# Machine-learning estimates for materials that may not exist

Crystal & Symmetry & Method & Remark & Result \\
\hline
Mg2InGe9Pd4Pt2 & Amm2, no. 38 & ML-r2SCAN & - & predicted electronic band gap 0.00 eV \\
a-Sn12Ge14Se74 (at.%) & - & ML-r2SCAN+rVV10 & a learned potential made the glass & Young modulus 15.5 GPa \\
amorphous Si65B26Zr9 oxide & - & ML-r2SCAN+rVV10 & a learned potential made the glass & ρ 2.37 g/cc \\
a-Ga35As65 (at.%) & - & ML-r2SCAN+D3 & a learned potential made the glass & per-atom formation energy -0.35 eV/atom \\